Surrogate-model predictions

Calculations on a Cu3Au(111)/GaN(11−20) (wurtzite type) stack with surrogate r2SCAN+rVV10 (remark: this method failed its lab check) yield a work of separation of 1.61 J/m².
Calculations on W(110) on BeO(11−20) (wurtzite structure) with surrogate r2SCAN+rVV10 (remark: this method failed a lab check: a work of adhesion's change between two substrates) yield a work of separation of 1.37 J/m².